Learned estimates of DFT results for possibly hypothetical materials (not simulated directly)

hexagonal Ba4Sc7SrZn8 (space group P-6m2) by ML-DFT (r2SCAN) => estimated band gap 0.00 eV